Values estimated by a neural network for known or invented materials

[ML-HSE] Fe3BiMoAs2Se8O4 (I-4m2, tetragonal): estimated bandgap energy = 0.86 eV
[ML-r2SCAN+rVV10] YTm8Sb6Te3 (P-6m2, hexagonal) (remark: 4f levels left out): estimated bandgap energy = 0.00 eV
[ML-HSE06 + SOC] InAs–Al0.125Ga0.875As0.625Sb0.375 heterointerface, strained to Al0.9375Ga0.0625Sb (001) (remark: this method failed a lab check): VBO (InAs − Al0.125Ga0.875As0.625Sb0.375) = -0.40 eV
[ML-r²SCAN] NiVTcO7 (P21/m, monoclinic): compression modulus = 53 GPa
[ML-r2SCAN with HSE06's shift] amorphous Si10Ge9Se81 (remark: a learned potential made the glass; this method failed a lab check): estimated Tauc gap = 1.70 eV
[ML-r²SCAN] Nb12MgSi3 (331) (Fm-3, cubic): γ_surf = 2.19 J m-2
[ML-r2SCAN+rVV10] monolayer Bi2Se3 on Cd(0001): work of adhesion W_adh for rigid separation = 0.49 J m-2
[ML-r2SCAN with hybrid band edges] amorphous Zr0.9Mg0.1O1.9 on Si (remark: a learned potential made the glass; this method failed a lab check): conduction band offset (Zr0.9Mg0.1O1.9 relative to Si) = 1.19 eV
[ML-r2SCAN+rVV10 with HSE06 band edges] Ni3C (01-12)/HfSe2 (0001) interface (remark: this method failed a lab check): E_c − E_F at the interface = 0.18 eV
[ML-r²SCAN] NiAu4S3 (C2/c, monoclinic), point defect Va_Au^{0}, Au-rich conditions: defect formation energy = 0.62 eV
[ML-r2SCAN+rVV10] amorphous Ge84Al16 oxynitride with 31% N (remark: a learned potential made the glass): mass density (ρ) = 4.22 g/cc
[ML-r2SCAN+rVV10] K3SnAs3 (Pnn2): formation enthalpy = -0.55 eV/atom
[ML-r2SCAN with hybrid band edges] InAs–a-Nd0.6Si0.4O1.7 interface (remark: a learned potential made the glass; this method failed a lab check; 4f levels left out): conduction band offset (Nd0.6Si0.4O1.7 relative to InAs) = 3.83 eV
[ML-r²SCAN] PtGe–CdSe (000-1) interface: interface energy E_int = 0.86 J m-2
[an ML model of a dielectric-dependent hybrid + SOC] La0.5Y0.5GaO3–LaScO3 heterointerface, strained to AgNbO3 (001) (remark: this method failed a lab check): CBO (LaScO3 − La0.5Y0.5GaO3) = 0.50 eV
[ML-r²SCAN] a-ZrO2 with a RuSr overlayer (remark: a learned potential made the glass; this method failed a lab check): effective workfunction Φ_eff = 3.56 eV